ML-r2SCAN+rVV10 with HSE06 band edges predicts that a Mg monovacancy in cubic LiMgHgBi (F-43m) (remark: further charges may be stable) has an E(-1/0) - E_VBM of 0.00 eV.
ML-r²SCAN predicts that AuPt3Ge4 (P21/m) has a G-modulus of 51 GPa.
ML-r²SCAN predicts that GaN (0001) covered by HfNi2Si2 has a specific interfacial energy of 0.29 J/m^2.
ML-r2SCAN+rVV10 with HSE06 band edges gives Ni (111) on SrO-ended cubic perovskite-structured SrTiO3 (001) an n-type barrier height of 0.99 eV.